| formula | symmetry | theory | enthalpy of formation [eV per atom] |
|---|---|---|---|
| Sr8Hg4Sn3Sb | C2/m | ML-r2SCAN | -0.74 |